Machine-learning estimates, not calculations

At the estimated HSE06 level, La on Si's site next to O on N's site in β-Si3N4 shows a binding energy evaluated at the conduction band's bottom of -0.35 eV.

At the ML-estimated hybrid DFT (HSE06) level, a Cl substitutional on N paired with vanadium at an interstitial site in sinoite (Si2N2O) shows an association energy (positive = bound) for (Cl_N–vanadium_i)′ formed from Cl_N× + vanadium_i′ of 1.51 eV.